Q: What does ML-r2SCAN, quasi-harmonic to first order give for trigonal AgNi2Ga3Sc2 (P-3m1, No. 164)?
A: The mean linear thermal expansion coefficient at 300 K from r2SCAN is 14.2 ppm/K.